Properties predicted by machine learning for materials that may not exist (not simulated directly):

According to ML-r2SCAN+rVV10, Au(001) bonded to B-terminated NbB2(0001) (remark: this method failed a lab check) has a contact angle of 32 degrees.
At the ML-r2SCAN+rVV10 level, CuPd(110) bonded to CaWO4(001) (remark: this method failed a lab check) shows a contact angle of 131 degrees.